Machine-learning estimates, not calculations

With ML-predicted r2SCAN+rVV10, we obtain for orthorhombic HfSi₂ (010) on monoclinic MgV₂O₆ (001) (remark: this method failed a lab check: work of separation) a work of separation of 2.1 J/m². With ML-predicted r2SCAN+rVV10, we obtain for Ba (110) on top of In₂O₃ (0001) (corundum type) (remark: this method failed a lab check: a work of adhesion's change between two substrates) a work of separation of 2.5 J/m². Calculations on R-3m PtCoO2(01-12) on I4/mcm TlInSe2(211) with ML-predicted r2SCAN+rVV10 (remark: this method failed a lab check: work of separation) yield a work of separation of 1 J/m². With ML-predicted r2SCAN+rVV10, we obtain for Fd-3m MgIn2S4(100) on I4/mmm Sr4As2O(001) a work of separation of 1 J/m². With ML-predicted r2SCAN+rVV10, we obtain for tetragonal NbTe₄ (100) on cubic FeRh (100) a work of separation of 2.2 J/m². Calculations on R-3c LaCuO3(01-12) on F-43m ZnS(110) with ML-predicted r2SCAN+rVV10 (remark: this method failed a lab check: work of separation) yield a work of separation of 1.2 J/m². Calculations on hcp Lu (101̄0) on tetragonal TiAl₃ (112) with ML-predicted r2SCAN+rVV10 yield a work of separation of 2.8 J/m². Calculations on trigonal Ag₂F (101̄0) on tetragonal MgF₂ (101) with ML-predicted r2SCAN+rVV10 (remark: this method failed a lab check: work of separation) yield a work of separation of 0.8 J/m².